* AlAsS4 (space group I222, no. 23): ML-r2SCAN+rVV10 and r2SCAN absolute value of the hydrostatic piezoelectric modulus dh 0.03 pC/N
* Ni6AlAs (space group P4/mmm): ML-r²SCAN R(650 nm) 70.2 %
* V2Sn(PO4)3 (space group R-3c, no. 167): ML-r2SCAN+U √⟨v_F²⟩ 0.735 ×10⁵ m/s
* Sc2TeSe2 (space group Immm, no. 71), aluminum incorporated on the scandium sublattice, in the growth that favours it most: ML-r2SCAN+rVV10 with HSE06 band edges (remark: further charges may be stable) defect formation energy at the valence band maximum (q = -1) 2.38 eV
* Ag3Co2F7 (space group C2, no. 5), at 300 K: ML-r2SCAN+U median MFP of heat-carrying phonons 2.53 nm
* SrScZrN3 (space group P2_1/m, no. 11): ML-r2SCAN shifted to the HSE06 gap predicted optical absorption onset relative to Eg 0.476 eV
* Na2MoCl6 (space group R-3): ML-r2SCAN+U+rVV10 conduction-band density-of-states effective mass 3.0 m₀
* NaIn3Cr2O8(OH)6 (space group R-3m, no. 166): ML-r²SCAN average LO phonon energy 48.0 meV